Approximate values from a learned model for known or invented materials (not first-principles results)

formula & method & interface distance d_int [angstrom] \\
\hline
RuAl(110)/B-terminated TiB2(0001) interface & ML-r2SCAN+rVV10 & 1.85 \\
Au(001)/CaO(001) interface & ML-r2SCAN+rVV10 & 2.68 \\
Fe(110)/Hf-terminated HfB2(0001) interface & ML-r2SCAN+rVV10 & 2.39 \\
Ag(001)/V-terminated V3Si(111) interface & ML-r2SCAN+rVV10 & 1.70 \\
La(111)/CaZrO3(001) interface & ML-r2SCAN+rVV10 & 1.74 \\
Rh(111) on LiGaO2(100) (β-NaFeO2 structure) & ML-r2SCAN+rVV10 & 2.06 \\
Ru(0001)/KTaO3(110) interface & ML-r2SCAN+rVV10 & 1.63 \\
Ca(111)/Pd-terminated PdCoO2(0001) interface & ML-r2SCAN+rVV10 & 1.75 \\
Sr(001) on LaAlO3(11−20) (rhombohedral perovskite structure) & ML-r2SCAN+rVV10 & 1.83 \\
Pb(001)/SrVO3(110) interface & ML-r2SCAN+rVV10 & 2.36 \\
Ag(001)/NbN(110) interface & ML-r2SCAN+rVV10 & 2.28 \\
Ni(001)/C-terminated W2C(110) interface & ML-r2SCAN+rVV10 & 1.55 \\
Sn(100) on ZrO2(210) (polar orthorhombic hafnia structure) & ML-r2SCAN+rVV10 & 2.21 \\
Pt(111)/Ta-terminated Ta2N(10−11) interface & ML-r2SCAN+rVV10 & 1.59 \\
Ag(111)/ZrC(110) interface & ML-r2SCAN+rVV10 & 2.23 \\
Au(111)/Ti-terminated Ti2GaC(0001) interface & ML-r2SCAN+rVV10 & 2.24 \\